Machine-learning estimates, not calculations

P63mc CdBr2(0001) [4H polytype] on P-4m2 AlInAs2(100) [zincblende (110)] was studied in surrogate r2SCAN+rVV10, where its work of separation equals 0.2 J/m².